Estimates, from a fitted model

Columns: ML-estimated Poisson's ratio σ; ML-estimated formation enthalpy [eV atom⁻¹]; ML-estimated Young's modulus [GPa]; ML-estimated Debye temperature θ_D [K]
Hf0.8Ti0.2C0.967: 0.18, -1.06, 440, 590
Br5Sb: 0.27, -0.47, 12, 107
Fe2.8Pt1.2Al: 0.36, -0.39, 140, 291
Bi2Ni: 0.33, -0.02, 56, 158
BeMo: 0.25, -0.16, 300, 591
Fe2Ir3Nb4: 0.31, -0.39, 280, 345
Lu1.99Ga0.01O3: 0.29, -3.90, 200, 387
Ti0.98Y0.02B2 (space group P6/mmm, #191): 0.11, -1.10, 572, 1198
C6PSr2Tb: 0.29, -0.37, 100, 324
Ag2GaMn: 0.37, -0.07, 76, 217
Ba3Cr2O12Ti3: 0.28, -3.16, 170, 445
C3Cr2N2Y3: 0.26, -0.86, 220, 472
Ba0.92Ni4Sb8.02Sn3.98: 0.27, -0.31, 110, 263
GdLu2O7P: 0.31, -3.61, 170, 405
AlBPTi3: 0.20, -0.93, 270, 651
As4MnO11 (space group P2_1/c, #14): 0.29, -1.52, 90, 394
As10Ba9Ga4: 0.26, -1.09, 57, 216
LuP0.8As0.2O4: 0.31, -3.23, 180, 474
CoCr2Ge: 0.27, -0.16, 210, 446
Nb0.05Ti0.95C0.91: 0.18, -0.98, 460, 906
CCeN4Ti4: 0.22, -1.65, 360, 687
Cu2Ga0.1Si0.9Se3: 0.29, -0.39, 61, 250
HoY: 0.25, -0.08, 63, 200
Ge3NTa2Zr2: 0.25, -0.92, 260, 366
BaCuMo2O6: 0.32, -2.17, 140, 401
GeLiSi3Sr2: 0.21, -0.44, 77, 339
GaNi4Tm: 0.32, -0.51, 170, 345
La2HoNbO1.75Te5.25: 0.27, -1.88, 63, 193
Ni2.99Y0.01Sb2: 0.32, -0.28, 140, 308
Fe0.03Ni3.01Al0.88Nb0.08: 0.30, -0.39, 220, 468
Ce2Co2Pd: 0.37, -0.43, 67, 192
Sm2SrSc2O7: 0.26, -3.79, 200, 495